Estimated by a model fitted to DFT

We ran surrogate r²SCAN+rVV10 on a film of InGaAs2 (001) [zincblende (100)] on CsPbCl3 (100) and found that its ideal work of separation is 0.7 J/m².